According to ML-r2SCAN+rVV10, cubic nickel(111)/cubic cobalt aluminide (110) (remark: this method failed a lab check) has an interfacial work of separation of 4.66 J m⁻².
At the ML-r2SCAN+rVV10 level, K2FrAs in Fm-3m shows a rigidity modulus of 9.6 GPa.
According to ML-DFT-HSE06, Te-site N (N(Te)) in AlCdSbTe in R3m (remark: further charges may be stable) has an acceptor ionization energy (0/-1) of 0.04 eV.
At the ML-DFT-r2SCAN level, Rh7Lu4Ge6 in Cm shows a Drude plasma frequency of 2.66 eV.
At the ML-DFT-r2SCAN level, amorphous Fe76Co15B4Hf5 (remark: a learned potential made the glass) shows a density (d) of 8.34 g/cm³.
According to ML-DFT-r2SCAN, Pd and Ga on each other's sites in ScPd3Ga in Cmcm (charge: 0) has a formation energy of a close antisite pair of 1.10 eV.
At the ML-r2SCAN with HSE06 band edges level, W-site Mn (Mn(W)) in strontium tungstate in I4_1/a (remark: further charges may be stable) shows an acceptor ionization energy (0/-1) of 2.66 eV.
According to ML-r2SCAN+rVV10 with HSE06 band edges, CuPd(110) on PbF2(110) (fluorite structure) has a Φ_Bn of 2.74 eV.
At the ML model of the study of adsorption in HSE06+D4 (starting from r2SCAN's structures) level, the Ga3Co4Te5 (0 1 0) surface in Pca2_1 shows a ΔE_ads of S (HSE06-D4) of -0.07 eV.
At the ML model of a learned potential level, amorphous Si66La34 oxynitride with 23% N shows a mass per unit volume of 4.08 g/cm³.
At the ML-r2SCAN+rVV10 level, amorphous Se92B8 oxynitride with 51% N (remark: a learned potential made the glass) shows a density (d) of 3.82 g/cm³.
At the ML-DFT-r2SCAN level, RhCsS2 in R-3m shows a high-frequency dielectric constant ε_∞ (r2SCAN) of 8.8.